| crystal | theory | remark | gravimetric density [g/cc] |
|---|---|---|---|
| amorphous silicon tantalum hafnium oxynitride (Si0.56Ta0.32Hf0.12O0.823N0.891) | ML-r²SCAN+rVV10 | a learned potential made the glass | 5.9 |